Estimates for ideal, clean interfaces

Q: What does surrogate r²SCAN+rVV10 give for a film of fcc Cu (100) on tetragonal Ba2ZnN2 (110) (remark: this method failed a lab check: work of separation)?
A: The work of separation is 1.33 J/m².

Q: What does surrogate r²SCAN+rVV10 give for P-421c Pd4S(100) on P63mc GaN(11-20) (remark: this method failed a lab check: work of separation)?
A: The work of separation is 2.41 J/m².

Q: What does surrogate r²SCAN+rVV10 give for a film of bct In (110) on tetragonal LaOBr (001) (remark: this method failed a lab check: work of separation)?
A: The work of separation is 0.24 J/m².

Task: estimate the surrogate r²SCAN+rVV10 result for a film of tetragonal W2B (101) on rhombohedral Sb (01-15).
Answer: work of separation 2.57 J/m²

Task: estimate the surrogate r²SCAN+rVV10 result for a film of body-centered cubic Mo (111) on cubic AlP (111)B (remark: this method failed a lab check: work of separation).
Answer: work of separation 3.36 J/m²

Task: estimate the surrogate r²SCAN+rVV10 result for Al3Sc (111) in contact with TaN-terminated tungsten carbide-structured TaN (10−11) (remark: this method has passed no lab check, and failed one on pairs that react).
Answer: work of separation 3.04 J/m²

Task: estimate the surrogate r²SCAN+rVV10 result for a film of 3C-Ag (111) on cubic CdS (110) (remark: this method failed a lab check: work of separation).
Answer: work of separation 0.9 J/m²

Task: estimate the surrogate r²SCAN+rVV10 result for a film of B2 TbZn (100) on B2 PrHg (110).
Answer: work of separation 2.39 J/m²

Q: What does surrogate r²SCAN+rVV10 give for a film of tetragonal ZrS (001) on HfO2 (001) [Pbca] (remark: this method failed a lab check: work of separation)?
A: The work of separation is 1.26 J/m².

Q: What does surrogate r²SCAN+rVV10 give for a film of hexagonal NdGa2 (10-12) on tetragonal CdZnTe2 (001) [zincblende (100)] (remark: this method failed a lab check: work of separation)?
A: The work of separation is 1.57 J/m².

Q: What does surrogate r²SCAN+rVV10 give for a film of cubic CoGa (111) on trigonal Ag2F (01-11)?
A: The work of separation is 2.1 J/m².

Q: What does surrogate r²SCAN+rVV10 give for Au (001) in contact with LaInO3 (001) (remark: this method failed a lab check: a work of adhesion's change between two substrates)?
A: The work of separation is 1.2 J/m².

Q: What does surrogate r²SCAN+rVV10 give for Fm-3m YSb(100) on I4/mmm Ba2ZrS4(001) (remark: this method failed a lab check: work of separation)?
A: The work of separation is 0.61 J/m².

Q: What does surrogate r²SCAN+rVV10 give for P4/mmm CoPt(101) on P-31m SrSb2O6(11-20) (remark: this method failed a lab check: work of separation)?
A: The work of separation is 1.68 J/m².

Q: What does surrogate r²SCAN+rVV10 give for a film of rhombohedral Bi (01-12) on orthorhombic CrB (111)?
A: The work of separation is 1.8 J/m².

Task: estimate the surrogate r²SCAN+rVV10 result for a film of cubic Yb (100) on tetragonal Cu2HgGeS4 (001) (remark: this method failed a lab check: work of separation).
Answer: work of separation 3.74 J/m²